These calculated values have been blurred a little, so none is exact

approximate HSE gives interstitial hydrogen diffusion in gallium(III) arsenide (GaAs) in F-43m, no. 216 (zinc-blende, q=+1) a 3D migration energy barrier Em of 0.85 eV.